ML-r²SCAN+rVV10 gives a film of Pm$\bar{3}$m SrMg(110) on P$\bar{3}$m1 Hf$_2$N$_2$S(0001) (remark: this method failed a lab check) an interfacial work of separation of 1.45 J/m^2.
ML-r²SCAN+rVV10 predicts that a film of R$\bar{3}$ Ba$_2$BiSbO$_6$(10$\bar{1}$4) on P$\bar{3}$m1 La$_2$O$_2$S(0001) (remark: this method failed a lab check) has an interfacial work of separation of 1.16 J/m^2.
ML-r2SCAN gives a-Co$_{0.8}$Hf$_{0.1}$Zr$_{0.1}$ (remark: a learned potential made the glass; the modulus is about 15% above a fully relaxed glass's) a Young modulus of 140 GPa.
ML-r²SCAN+rVV10 with HSE06 band edges gives the Si$_{\mathrm{S}}$ defect in indium monosulfide (InS) (space group R3m) (growth conditions most conducive to defect formation) (remark: further charges may be stable) a formation energy with the Fermi level at midgap of 2.33 eV.